Learned estimates of DFT results for possibly hypothetical materials.

W (110) coating on wurtzite-type GaN (11−20) | ML-r²SCAN+rVV10 (remark: this method failed a lab check) | work of separation W_sep: 2.91 J/m^2